# Output of a DFT surrogate for known or invented materials

formula  symmetry  method  integrated intensity of the strongest infrared absorption band [km/mol]
triclinic PrGaBiClO4  P-1, no. 2  ML-r2SCAN  850
triclinic MgIn2Ag2HgS6  P-1, no. 2  ML-r²SCAN+rVV10 and r²SCAN  520
orthorhombic BaCeAgS3  Cmcm, no. 63  ML-r²SCAN+rVV10 and r²SCAN  728
monoclinic lithium tellurite (Li2TeO3)  P21/c, no. 14  ML-r2SCAN  572
orthorhombic LiSrCeS3  Pnma, no. 62  ML-r²SCAN and PBEsol+U  593
rhombohedral V2In3Fe3O14  R3m, no. 160  ML-r2SCAN  5520
MgRhF6  R-3  ML-PBEsol+U  1037
monoclinic Ba2Bi2O5  P21/c, no. 14  ML-r2SCAN  1293
InAl7N8  Cm  ML-r2SCAN  3519
trigonal GdCoTeO6  P-31c, no. 163  ML-r²SCAN+U  2315
tetragonal calcium hydride (CaH2)  P42/mnm, no. 136  ML-r2SCAN  2515
triclinic CaCd2HgSe4  P-1, no. 2  ML-r²SCAN+rVV10 and r²SCAN  265
RbLuGeSe4  P21  ML-r²SCAN+rVV10 and r²SCAN  183
rhombohedral BiScS3  R3m, no. 160  ML-r²SCAN+rVV10 and r²SCAN  1526
Sr2LaSbO6  P21/c  ML-r2SCAN  969
ZnCd9P7  Pbca  ML-r2SCAN  1160
Cu2Ni3(ZrO4)2(OLi)2  C2/m  ML-r²SCAN+U and HSE06  2410
triclinic AuAl36B11N48  P1, no. 1  ML-r2SCAN  5423
monoclinic Sr3TaH12N8  P21/c, no. 14  ML-r2SCAN  1545
rhombohedral Ra3(BO3)2  R-3c, no. 167  ML-r2SCAN  3486
monoclinic ScSbO4  P2/c, no. 13  ML-r2SCAN  1009
tetragonal GdSc2O4Br  P4/mmm, no. 123  ML-r²SCAN and HSE06  3383
orthorhombic KPdZrF7  Pnna, no. 52  ML-PBEsol+U  557
rhombohedral NaScCd3SeS4  R-3m, no. 166  ML-r2SCAN  1570